Estimated by a model fitted to DFT

| Formula | Symmetry | Case | Theory | Remark | Result |
|---|---|---|---|---|---|
| diamond-cubic Ge | - | (Mn_i + Si_Ge) complex | ML-estimated HSE06 | - | binding energy (positive if they attract) (Fermi level at mid-gap) 0.13 eV |
| monoclinic HfO2 | P2_1/c, #14 | (Li_i + B_Hf) complex | ML-predicted HSE06 | - | binding energy (positive if they attract) (B_Hf(-2) + Li_i(+1) → B_Hf–Li_i(-1)) 1.9 eV |
| zinc-blende Si0.5Ge0.5 | - | (Sb_Si + Mg_Ge) complex, compositionally ordered alloy | surrogate HSE06 | shallow levels aren't counted | transition level above valence band (+1/-1) 0.05 eV |
| monoclinic ordered Hf0.5Zr0.5O2 | Pc, #7 | (Si_Zr + Ge_Hf) complex, compositionally ordered alloy | estimated HSE06 | - | binding energy (positive if they attract) (Ge_Hf(0) + Si_Zr(0) → Ge_Hf–Si_Zr(0)) 0.55 eV |
| trigonal SiO2 | P3_221, #154 | oxygen-vacancy-assisted migration of oxygen-site arsenic, α-quartz, q = +3 | ML-estimated HSE06 | - | migration barrier 3.55 eV |
| wurtzite AlN | P63mc | Zn on Al's site next to interstitial Li | surrogate HSE06 | - | binding energy (positive if they attract) (Fermi level at mid-gap) 0.91 eV |
| SiC | P63mc | F migration by the vacancy mechanism, 4H, on C's site, paired with a vacancy of C, charge 0 | ML-estimated r2SCAN | - | migration barrier 3.42 eV |
| cubic Sc2O3 | - | (Cr_i + Vac_Sc) complex | surrogate HSE06 | - | binding energy (positive if they attract) (v_Sc(-3) + Cr_i(+2) → v_Sc–Cr_i(-1)) 3.56 eV |
| wurtzite GaN | - | (F_i + S_N) complex | estimated HSE06 | shallow levels aren't counted | transition level above valence band (+2/0) 0.26 eV |
| cubic indium phosphide InP | F-43m, #216 | phosphorus-vacancy-assisted migration of phosphorus-site selenium, zinc-blende, q = -2 | ML-estimated r2SCAN | - | migration barrier 2.43 eV |
| rhombohedral YOF | R-3m, #166 | sulfur interstitial migration, rhombohedral, q = +2 | ML-r2SCAN | - | migration barrier 1.46 eV |
| α-Al2O3 | R-3c, #167 | (Na_i + W_Al) complex | ML-estimated HSE06 | shallow levels aren't counted | transition level above valence band (+1/0) 5.88 eV |
| bixbyite In2O3 | Ia-3, #206 | (F_i + Co_i) complex | ML-predicted HSE06 | shallow levels aren't counted | transition level above valence band (+1/0) 2.31 eV |
| zinc-blende ZnS | - | (Li_i + In_Zn) complex | ML-HSE06 | - | binding energy (positive if they attract) (In_Zn(+1) + Li_i(+1) → In_Zn–Li_i(+2)) -0.37 eV |
| monoclinic indium gallium zinc oxide InGaZnO4 | P2/m, #10 | (Hf_In + Al_Zn) complex, compositionally ordered alloy | estimated HSE06 | - | binding energy (positive if they attract) (between neutral defects) -0.19 eV |
| diamond cubic Si | - | (O_i + Cu_i) complex | ML-estimated HSE06 | - | binding energy (positive if they attract) (Cu_i(+1) + O_i(0) → Cu_i–O_i(+1)) 0.28 eV |
| rutile SnO2 | P4_2/mnm, #136 | (W_Sn + Al_Sn) complex | ML-predicted HSE06 | shallow levels aren't counted | transition level above valence band (+1/0) 2.69 eV |